Machine-learning estimates, not calculations

| compound | method | remark | result |
|---|---|---|---|
| C2/m Pt3Si(11-1) on top of Fm-3m Mg2Sn(111) | ML-predicted r2SCAN+rVV10 | this method failed a lab check: work of separation | work of separation (WoS) 2.15 J/m^2 |
| Fm-3m PbSe(100) on I-4m2 KGa3(112) | ML-predicted r2SCAN+rVV10 | - | work of separation (WoS) 0.74 J/m^2 |
| I41/amd Mo2N(001) on Fm-3m LaMg3(110) | ML-predicted r2SCAN+rVV10 | - | work of separation (WoS) 2.58 J/m^2 |
| I4_1/a SrWO4(001) on top of I4_1/amd TiO2(112) | ML-predicted r2SCAN+rVV10 | - | work of separation (WoS) 1.33 J/m^2 |
| Cmcm TiSi2(021) on top of P6_3/mmc Ti2GaN(0001) | ML-predicted r2SCAN+rVV10 | - | work of separation (WoS) 4.08 J/m^2 |
| P2/c ScTaO4(110) on top of Pm-3m LaAlO3(110) | ML-predicted r2SCAN+rVV10 | - | work of separation (WoS) 2.37 J/m^2 |
| Fm-3m ThN(100) on top of I-42d CdSnP2(100) | ML-predicted r2SCAN+rVV10 | this method failed a lab check: work of separation | work of separation (WoS) 1.42 J/m^2 |
| Pt(001) on Bi2O3(−101) (bismite structure) | ML-predicted r2SCAN+rVV10 | this method failed a lab check: a work of adhesion's change between two substrates | interfacial cleavage energy 1.29 J/m^2 |
| P63/mmc Ru(10-10) on Cmcm NiB(111) | ML-predicted r2SCAN+rVV10 | - | work of separation (WoS) 4.57 J/m^2 |
| Fm-3m Pt(100) on top of Pa-3 CuS2(110) | ML-predicted r2SCAN+rVV10 | - | work of separation (WoS) 2.63 J/m^2 |
| P4/mmm CoPt(101) on top of P-3m1 Ge2As2Te5(0001) | ML-predicted r2SCAN+rVV10 | this method failed a lab check: work of separation | work of separation (WoS) 1.41 J/m^2 |
| Pna2_1 LiB3O5(100) on top of Fm-3m GeTe(110) | ML-predicted r2SCAN+rVV10 | - | work of separation (WoS) 0.54 J/m^2 |
| P2_1/c MoO2(10-1) on top of I4/mcm CoSn2(100) | ML-predicted r2SCAN+rVV10 | - | work of separation (WoS) 0.81 J/m^2 |
| Fm-3m PtSn2(111) on top of P-3m1 SiTe2(0001) | ML-predicted r2SCAN+rVV10 | - | work of separation (WoS) 0.64 J/m^2 |
| Fm-3m Ir(100) on top of P4/mmm Ba2Nb5O9(001) | ML-predicted r2SCAN+rVV10 | - | work of separation (WoS) 2.51 J/m^2 |
| I4_1/amd YSi2(103) on top of P4_2/ncm AuI(001) | ML-predicted r2SCAN+rVV10 | this method failed a lab check: work of separation | work of separation (WoS) 0.28 J/m^2 |